According to an ML model of the study of adsorption in HSE06+D4 (starting from r2SCAN's structures), the (0001) trigonal NaLiGd₂In₄Si₄ surface in P3̄m1 has an E_ads(F) from HSE06+D4 of -1.6 eV.
According to an ML model of the study of adsorption in HSE06 (starting from r2SCAN's structures), the (100) tetragonal Ca-Sc-Fe compound Ca₁₃Sc₃Fe surface in P4̄m2 has a hybrid-DFT (HSE06) adsorption energy for *H of -0.9 eV.